These calculated values have been blurred a little, so none is exact

approximate DFT-HSE06 predicts that a complex of Al on the Hf site and F on the O site in o-HfO2 (Pca21, No. 29) has an E_bind (Fermi energy at the conduction band edge, > 0 is attractive) of 0.45 eV.